# Predictions of a model fitted to DFT for possibly hypothetical materials (not calculations)

When the (100) surface of Ca3(CO3)Cl4 (Pnma) (from the bulk band edges) is calculated with ML-DFT-HSE06, the IP is 8.16 eV.
When a (20-1)-oriented KV(SO₄)₂ surface (No. 12) (from the bulk band edges) is calculated with ML-DFT-HSE06, the IP is 7.75 eV.
We ran ML-DFT-r2SCAN on a (001)-oriented BaMn₄(PO₄)₆ surface (No. 2) (from the bulk band edges) and found that its IP is 8.04 eV.
When a (0001)-oriented surface of tin selenide SnSe₂ (No. 166) (from the bulk band edges) is calculated with ML-DFT-HSE06, the IP is 6.50 eV.
We ran ML-DFT-HSE06 on the (110) surface of KLiPaS3 (Cmcm) (from the bulk band edges) and found that its IP is 4.05 eV.
We ran ML-DFT-r2SCAN on a (0001)-oriented Ca₉ZrTiC₃O₁₉ surface (No. 194) (from the bulk band edges) and found that its IP is 5.33 eV.
We ran ML-DFT-r2SCAN on a (10-11)-oriented ordered Sc₀.₂Al₀.₈N surface (No. 160) (from the bulk band edges) and found that its IP is 5.06 eV.
When a (101)-oriented Sr₂NiSi₂O₇ surface (No. 113) (from the bulk band edges) is calculated with ML-r2SCAN+U, the IP is 5.63 eV.
We ran ML-DFT-HSE06 on a (001)-oriented surface of rubidium silver chloride Rb₂AgCl₃ (No. 62) (from the bulk band edges) and found that its IP is 6.05 eV.
We ran ML-DFT-HSE06 on the (100) surface of La2Se2S (Cmc21) (from the bulk band edges) and found that its IP is 5.48 eV.
When the (111) surface of RbLa3F10 (Fm-3m) (from the bulk band edges) is calculated with ML-DFT-HSE06, the IP is 9.48 eV.
When a (10-12)-oriented Sc₂O₂S surface (No. 194) (from the bulk band edges) is calculated with ML-DFT-HSE06, the IP is 4.61 eV.